# A fitted model's guesses

| Formula | Space group | Case | Functional | Remark | Result |
|---|---|---|---|---|---|
| amorphous Ge$_{23.1}$Ca$_{15.4}$O$_{61.5}$ | - | - | ML-DFT-r2SCAN | a learned potential made the glass | ε(0) 10 |
| Al (aluminum) | #194 | dilute Ge solute | ML-r2SCAN+rVV10 | - | heat of solution with respect to the pure elemental solute 0.7 eV |
| SrInNiAu$_2$ | #46 | V$_{\mathrm{Ni}}^{0}$ center, Ni-rich limit | ML-DFT-r2SCAN | - | formation enthalpy 0.2 eV |
| In0.75Ga0.25As0.5Sb0.5/MgSe0.6875Te0.3125 on InP(001) | - | - | ML-HSE06 + spin-orbit coupling | this method failed a lab check | barrier height for electrons going from In$_{0.75}$Ga$_{0.25}$As$_{0.5}$Sb$_{0.5}$ to MgSe$_{0.6875}$Te$_{0.3125}$ 0.9 eV |
| amorphous As$_3$Te$_7$ | - | - | ML-r2SCAN+D3 | a learned potential made the glass | predicted E$_g$ (without band tails) 0.9 eV |
| single-layer phosphorene/ZrN(100) | - | - | ML-r2SCAN+rVV10 with HSE06 band edges | this method failed a lab check | n-type SBH 0.1 eV |
| amorphous In$_{29.6}$Si$_{7.4}$Zn$_{1.9}$O$_{61.1}$ | - | - | ML-r2SCAN+rVV10 | a learned potential made the glass | E-modulus 99 GPa |
| film of I4$_1$/amd Mo$_2$N(101) on R$\bar{3}$m TlBiTe$_2$(10$\bar{1}$4) | - | - | ML-r2SCAN+rVV10 with HSE06 band edges | this method failed a lab check | n-type SBH -0.3 eV |
| Sr$_8$V$_6$O$_{19}$ | #12 | v$_{\mathrm{O}}^{0}$ center, O-rich limit | ML-DFT-r2SCAN | - | formation enthalpy 4.6 eV |
| BaIr2O6 | P-31m | - | ML-DFT-HSE06 | - | effective hole mass 2.7 mₑ |
| amorphous Hf77La12Nb11 oxide | - | - | ML-r2SCAN+rVV10 | a learned potential made the glass | dens. 8.5 g cm⁻³ |
| Ir (iridium) | #225 | dilute Fe solute | ML-DFT-r2SCAN | - | heat of solution with respect to the pure elemental solute -0.4 eV |
| (100)-oriented PtBe$_5$ surface | #216 | - | ML-r2SCAN+rVV10 | - | surface energy σ 2.8 J m-2 |
| single-layer PtTe$_2$/Sc(0001) | - | - | ML-r2SCAN+rVV10 | - | unrelaxed work of adhesion 2.3 J m-2 |
| Co$_2$Si in contact with Si(100), with Ge segregation | - | - | ML-r2SCAN with HSE06 band edges | this method failed a lab check | n-type SBH 0.6 eV |
| La5InSe8 | I-4 | - | ML-r2SCAN+rVV10 | - | bulk modulus B 61 GPa |
| BaHgTe | #129 | - | ML-r2SCAN+rVV10 | - | CBM effective mass 0.28 mₑ |
| Mg3SbP | Cmmm | - | ML-r2SCAN+rVV10 | - | CBM effective mass 0.3 mₑ |
| CaSiN | #164 | - | ML-DFT (LDA) | - | rigidity modulus 50 GPa |
| β-In$_{0.25}$Al$_{0.75}$GaO$_3$/β-Al$_{1.5}$In$_{0.25}$Ga$_{0.25}$O$_3$ heterojunction on a ($\bar{2}$01) β-Al$_{0.5}$Ga$_{1.5}$O$_3$ substrate | - | - | an ML model of a dielectric-dependent hybrid + spin-orbit coupling | this method failed a lab check | barrier height for holes going from β-Al$_{0.75}$In$_{0.25}$GaO$_3$ to β-Al$_{1.5}$In$_{0.25}$Ga$_{0.25}$O$_3$ 0.2 eV |
| ReAg$_2$Pd$_3$Pt$_2$ | #12 | - | ML-DFT-r2SCAN | - | unscreened plasma frequency 3.7 eV |
| P63/mmc Pr(0001) on R-3m BaGeF6(10-10) | - | - | ML-r2SCAN+rVV10 with HSE06 band edges | this method failed a lab check; 4f levels left out | n-type SBH 1.0 eV |
| Lu2HfSe5 | C2/m | (100) surface | ML-r2SCAN+rVV10 | - | valence band maximum below the vacuum level 6.0 eV |
| Ag$_3$GaS$_3$ | #15 | - | ML-r2SCAN+rVV10 | - | predicted E$_{gap}$ 0.8 eV |
| amorphous Si4Zn12Te84 | - | - | ML-r2SCAN with HSE06's shift | a learned potential made the glass; this method failed a lab check | predicted optical band gap E$_g$ from the Tauc plot 0.6 eV |
| F$\bar{4}$3m NbFeSb(110) covered by P$\bar{3}$m1 Ta$_2$C(0001) | - | - | ML-r2SCAN+rVV10 | this method failed a lab check | work of separation per unit area 4.5 J m-2 |
| VCdTeSe | #173 | - | ML-DFT-HSE06 | - | predicted E$_{gap}$ 1.6 eV |
| (110)-oriented C$_{14}$H$_{19}$NO surface | #4 | from the bulk band edges | ML-DFT-HSE06 | - | valence band maximum below the vacuum level 5.9 eV |
| Cs$_2$Ho$_2$Zn$_2$FeTe$_7$ | #63 | Te$_{\mathrm{Cs}}$ center, in the growth limit that most favours this defect | ML-r2SCAN+rVV10 with HSE06 band edges | further charges may be stable | formation energy ΔE$_f$ with the Fermi level at the center of the bandgap 1.3 eV |
| (001)-oriented Bi$_4$SnS$_2$ surface | #63 | - | ML-DFT-r2SCAN | - | E$_{vac}$ − E$_F$ 4.2 eV |
| Pb$_3$Fe$_2$TeO$_9$ | #12 | - | ML-r2SCAN+U | - | formation enthalpy -1.4 eV per atom |